Surrogate-model predictions

diamond cubic silicon (space group #227), Be–O complex (Be_Si–Oᵢ); surrogate HSE06; binding energy (positive if they attract) (Fermi level at the conduction band's bottom): 0.17 eV
w-aluminum nitride, Mn–Nb complex (Mn_Al–Nb_Al); ML-HSE06 (remark: shallow levels aren't counted); transition level above valence band (-1/-2): 5.48 eV
4H-silicon carbide, Si-vacancy-assisted migration of Si-site W, q=+2; surrogate r2SCAN; migration barrier: 5.31 eV
HfZrO4 (space group Pc), B on Zr's site next to N on O's site, an ordered alloy; ML-estimated HSE06; binding energy (positive if they attract) (B_Zr(-1) + N_O(-1) → B_Zr–N_O(-2)): 0.19 eV
zinc-blende gallium arsenide, F–Hf complex (F_As–Hf_Ga); estimated HSE06; binding energy (positive if they attract) (between neutral defects): 1 eV
zinc-blende indium phosphide, Ge–N complex (Ge_In–Nᵢ); estimated HSE06; binding energy (positive if they attract) (Fermi level at the conduction band's bottom): 0.84 eV
ferroelectric orthorhombic hafnium oxide, F–La complex (F_O–La_Hf); estimated HSE06 (remark: shallow levels aren't counted); transition level below conduction band (+1/0): 5.52 eV
BN (space group F-43m), Zn on B's site next to interstitial H; ML-estimated HSE06 (remark: shallow levels aren't counted); transition level above valence band (0/-2): 5 eV